Values estimated by a neural network for known or invented materials (not simulated directly)

ML-HSE06 hybrid DFT run on ZnMo2O7 [P21], As on Zn's site (remark: further charges may be stable) finished: (0/+1) thermodynamic transition level above the valence band edge = 3.67 eV
ML-DD-RSH-CAM run on Ba2MgWO6 [I4/m], O vacancy (remark: further charges may be stable) finished: (0/+1) thermodynamic transition level above the valence band edge = 4.75 eV